Estimates, from a fitted model

For each compound: ML-estimated static dielectric constant; ML-estimated band gap [electron volts]; ML-estimated volume modulus [gigapascals]
Mg0.1TiPb0.9O3 (magnesium titanium lead oxide): 95, 3.7, 78
SmZrTaO6 (samarium zirconium tantalum oxide): 30.1, 4.3, 158
KTa0.44Nb0.56O3 (potassium tantalum niobium oxide): 572, 3.2, 165
SmZrNbO6: 28.4, 4.0, 150
CoAlSeO6: 8.5, 2.9, 123
CaS2CuO6: 6.5, 3.1, 44.8
Sr2GeO4: 11.2, 5.1, 88
K2Ba5SrTe6Se: 10.3, 2.6, 26.1
Cs5SnF9 (cesium tin fluoride): 7.1, 7.7, 24.9
In4Mg3Hf3La6S24: 20.9, 2.0, 66
IrFeO3 (iridium iron oxide): 17.4, 1.2, 232
Mn2Se7: 13.9, 1.4, 38.6
O3PbSn0.67Ti0.33: 444, 3.4, 106
Ba0.08Sr0.92Ta4O11: 38.2, 4.4, 176
Rb2SbBr5: 12.5, 2.4, 12.1
TlO3 (thallium oxide): 14.6, 2.2, 78
In2O2.82As0.18: 13.8, 2.8, 162
PrSr4B3O10: 11.1, 5.7, 84
NiC2O5: 6.0, 4.3, 78
AgFePO4 (Pnma): 9.6, 3.2, 91
FeCsSe2O6: 10.2, 2.7, 33.3
Zn0.25Cu0.75AlCrO4: 10.2, 2.5, 181
Rb2Zn8Fe2Sb6O27: 11.9, 2.7, 133
C12H4Br1.6Cl0.4I2O2S4: 4.83, 1.9, 10.8